# Neural-network predictions for materials that may not exist (not calculations)

(100)-oriented GaNTi₆ surface (Pm-3)
functional: ML-RPBE
NH adsorption energy (RPBE): -2.1 eV

PtZr6N4 (P-1), (100) surface
functional: ML-RPBE
RPBE-calculated oxygen adsorption energy ΔE_O*: -2.5 eV

(100)-oriented Cd₁₅Nd₄S₂₁ surface (I4₁/amd)
functional: an ML model of the study of adsorption in HSE06 (starting from r²SCAN+rVV10's structures)
adsorption energy E_ads of S at the HSE06 level: 0.3 eV

(103)-oriented AcAl₅Ir₂ surface (Immm)
functional: an ML model of the study of adsorption in HSE06+D4 (starting from r²SCAN's structures)
adsorption energy of sulfur from HSE06 with the D4 dispersion correction: -2.4 eV

(10-10)-oriented PTiV₄ surface (P6/mmm)
functional: ML-r²SCAN
E_ads(F) from r2SCAN: -2.7 eV

(001)-oriented Ag₈N₃₀Zr₃₃ surface (P-1)
functional: an ML model of the study of adsorption in HSE06+D4 (starting from r²SCAN's structures)
adsorption energy of hydrogen from HSE06 with the D4 dispersion correction: -0.2 eV

(110)-oriented CdP₂Sn surface (Ibam)
functional: ML-RPBE
OH adsorption energy (RPBE): -0.1 eV

(20-1)-oriented Cu₃S₁₃Zr₆ surface (C2/m)
functional: ML-RPBE
RPBE-calculated hydrogen adsorption energy ΔE_H*: 0.4 eV

(100)-oriented As₁₀K₂Ni₁₂Rh₁₂Si₉ surface (P1)
functional: ML-r²SCAN
E_ads(H) from r2SCAN: -0.3 eV

(20-1)-oriented C₈Hf₄O₃ surface (C2/m)
functional: an ML model of the study of adsorption in HSE06+D4 (starting from r²SCAN's structures)
CO adsorption energy (HSE06+D4): -1.0 eV

Mg2Cd3Cu6Si3S14 (P2/c), (11-1) surface
functional: an ML model of the study of adsorption in HSE06 (starting from r²SCAN's structures)
adsorption energy E_ads of H at the HSE06 level: 0.4 eV

(102)-oriented Nb₅Sn₅Ti₄W surface (P4/n)
functional: ML-RPBE
OH adsorption energy (RPBE): -1.8 eV

(210)-oriented AsReTa surface (Pnma)
functional: ML-RPBE
RPBE-calculated nitrogen adsorption energy ΔE_N*: -1.0 eV

(0001)-oriented Nb₆NiO surface (P-31c)
functional: ML-RPBE
RPBE-calculated carbon adsorption energy ΔE_C*: 0.8 eV

(001)-oriented CaGePd surface (P4/nmm)
functional: ML-RPBE
RPBE-calculated carbon adsorption energy ΔE_C*: 3.5 eV

(001)-oriented In₃MgPd₂ surface (Cmcm)
functional: an ML model of the study of adsorption in HSE06+D4 (starting from r²SCAN's structures)
adsorption energy of sulfur from HSE06 with the D4 dispersion correction: -1.2 eV

(111)-oriented Mo₃NZn₂ surface (P4₁32)
functional: an ML model of the study of adsorption in HSE06 (starting from r²SCAN's structures)
adsorption energy E_ads of H at the HSE06 level: -1.2 eV

(010)-oriented AgCa₂Si₃ surface (Fddd)
functional: ML-r²SCAN
E_ads(O) from r2SCAN: -1.7 eV

(001)-oriented Li₁₀O₂₉Sc₂Ti₆Tl₆ surface (P-1)
functional: an ML model of the study of adsorption in HSE06 (starting from r²SCAN's structures)
adsorption energy E_ads of H at the HSE06 level: -1.3 eV

(210)-oriented Ca₆O₈Ru surface (Fm-3m)
functional: an ML model of the study of adsorption in HSE06 (starting from r²SCAN's structures)
HSE06 adsorption energy of CO: -1.4 eV

(010)-oriented As₂MgSe₆Zr surface (Pmc2₁)
functional: an ML model of the study of adsorption in HSE06 (starting from r²SCAN's structures)
HSE06 adsorption energy of CO: -0.3 eV

(001)-oriented BrCrO₄Sc surface (C2/m)
functional: an ML model of the study of adsorption in HSE06+D4 (starting from r²SCAN's structures)
CO adsorption energy (HSE06+D4): -0.4 eV

(111)-oriented Ir₂NbTa₂ surface (Pm-3m)
functional: ML-RPBE
CO adsorption energy (RPBE): -2.1 eV

ScAu4In (Cmmm), (111) surface
functional: ML-r²SCAN
E_ads(H) from r2SCAN: -0.1 eV